Output of a DFT surrogate:

We ran ML-r²SCAN+rVV10 on La3GeS2 in P-3m1 and found that its interband part of Im ε(ω) at a photon energy of 1.5 eV is 9.
We ran ML-DFT-r2SCAN on Pd(TeO3)2 in P21/c and found that its vibrational free energy at 200 K is 56 meV atom⁻¹.
We ran ML-DFT-r2SCAN on BaRhP in P213 and found that its density is 6.5 g/cm^3.
When CaAg4F6 in P1 is calculated with ML-r²SCAN shifted to the HSE06 gap, the direct-transition absorption onset at α = 1 × 10⁴ cm⁻¹ is 3.0 eV.
We ran ML-DFT-r2SCAN on C19H16ClNO3 in P21 and found that its shear sound velocity is 1.9 km/s.
We ran ML-DFT-r2SCAN on Rb2AgHgF6 in Fm-3m and found that its interband part of Im ε(ω) at a photon energy of 5 eV is 0.46.
When Sr10MgInAg2Pd6 in P4mm is calculated with ML-DFT-r2SCAN, the plasma frequency along the direction where it is lowest is 3.0 eV.
We ran ML-r²SCAN+rVV10 on La2SnBi6 in C2/m and found that its vibrational zero-point energy is 14 meV atom⁻¹.